Output of a DFT surrogate for possibly hypothetical materials (not simulated directly).

With ML-r²SCAN with HSE06 band edges, we obtain for molybdenum substituting for rhenium (MoRe) in monoclinic Li5O6Re (space group No. 12) (remark: further charges may be stable) a trap depth Ec − Et (+/0) of 2.46 eV.

Calculations on a hydrogen interstitial defect (H_i) in monoclinic Mg2O7V2 (space group No. 14) (in the growth environment that most promotes this defect) with ML-r²SCAN with HSE06 band edges (remark: further charges may be stable) yield a defect formation energy at the valence band maximum (q = +1) of -2.26 eV.

With ML-r²SCAN+U, we obtain for monoclinic Mn4O11Sn2Sr3 (space group No. 12) a saturation magnetization of 0.001 T.

Calculations on monoclinic CeCl3F (space group No. 12) with ML-r²SCAN+SOC yield a spin-splitting coefficient αCB of 0.0000 eV Å.